Compound; Symmetry; Functional; ε2^inter(3 eV)
Ca4Ga2N; I41/amd; ML-r2SCAN; 11
Y3PdCu2; Cmmm; ML-r2SCAN; 6.0
CaZn3Si2; C2/m; ML-r2SCAN; 24
La₂VIn₈; P4/mmm, #123; ML-r2SCAN; 10